All values below are estimates from a machine-learned model of what the named method would give, not calculations or measurements. Some random noise has been added.

Here the bulk-to-interface transfer energy (dopant energy at the best interface site minus that in the semiconductor) for substitutional Bi in the interfacial region of Er/Si(110) (remark: an idealized interface) is given by estimated r2SCAN as -2.3 eV.
The segregation energy (energy change on moving the dopant from inside the semiconductor to its most stable interface site) that estimated r2SCAN assigns to Pd5In3 on Si(111) with the Zn interstitial at the interface (remark: an idealized interface) is -1.64 eV.
For a system consisting of Sb occupying one Si site at the interface of SiGe(001) with an overlayer of V3Ge (remark: an idealized interface), the estimated r2SCAN segregation energy (dopant energy at the best interface site minus that inside the semiconductor) is about -1.2 eV.
What does estimated r2SCAN give for the segregation energy of substitutional Sb on the Si site in the interfacial region of TiPt8/SiGe(110) (remark: an idealized interface)? -1.1 eV.
In the case of the Sn_Si substitutional defect in the interfacial region of PtGe2/Si(110) (remark: an idealized interface), the bulk-to-interface segregation energy from estimated r2SCAN is -0.72 eV.
Note that the estimated r2SCAN best-site segregation energy for Te substituting for Si sitting between the Al film and the SiGe(001) surface (remark: an idealized interface) is about -1.5 eV.
The estimated r2SCAN number for the segregation energy per atom (most stable interface position minus a position inside the semiconductor) of substitutional Zn at the Si(001) face beneath a layer of YIr (remark: an idealized interface) is -1.3 eV.
For a system consisting of Se substituting for Si at an interface site in the RhGa/Si(111) stack (remark: an idealized interface), the estimated r2SCAN segregation energy is -1.5 eV.
The segregation energy per atom (most stable interface position minus a position inside the semiconductor) for one H atom in an interstitial position at an interface site in the RhSi/Si(001) stack (remark: an idealized interface), according to estimated r2SCAN, is -0.9 eV.
The estimated r2SCAN number for the segregation energy (best interface site versus semiconductor bulk, negative values favour pile-up) of the YSi/SiGe(110) heterointerface hosting Be at a site normally held by Si (remark: an idealized interface) is -0.92 eV.
We report the estimated r2SCAN interface segregation energy (referenced to the dopant inside the semiconductor, negative if the best interface site attracts it) for an extra F atom between lattice sites in the interfacial region of MoSi2/Ge(110) (remark: an idealized interface) as -1.29 eV.
Modelling a single H interstitial at the interface of Si(001) with an overlayer of Hf3Ge2 (U3Si2 type) (remark: an idealized interface) with estimated r2SCAN, one finds that the solute segregation energy (energy with the dopant at its preferred interface site less that with it in the semiconductor) is -0.6 eV.
The estimated r2SCAN number for the interface segregation energy (lowest-energy interface site minus semiconductor bulk site) of an interstitial Fe atom at the interface of Si(001) with an overlayer of PtSn2 (remark: an idealized interface) is about -1.3 eV.
For an interface between YCu2 and Si(111) containing the Sn-on-Si substitution (remark: an idealized interface), the segregation energy (final minus initial energy as the dopant leaves the semiconductor interior for the best interface site) at the estimated r2SCAN level of theory is about -0.4 eV.
Applied to an interstitial Pt atom at the interface between ErSi and Ge(001) (remark: an idealized interface), estimated r2SCAN gives the dopant segregation energy (best interface site relative to the semiconductor interior, negative if the interface is preferred) as -2.17 eV.
With the estimated r2SCAN functional, the bulk-to-interface segregation energy for the W/SiGe(110) heterointerface hosting a substitutional Bi atom (remark: an idealized interface) works out to about -0.8 eV.
Q: What is the estimated r2SCAN interface segregation energy (lowest-energy interface site minus semiconductor bulk site) for an interstitial Ru atom at the buried interface of Ta-covered Si(001) (remark: an idealized interface)? A: about -2.7 eV.
In the estimated r2SCAN description of interstitial Ta at the junction of FeB4 and Si(110) (remark: an idealized interface), the segregation energy (final minus initial energy as the dopant leaves the semiconductor interior for the best interface site) is -2.64 eV.
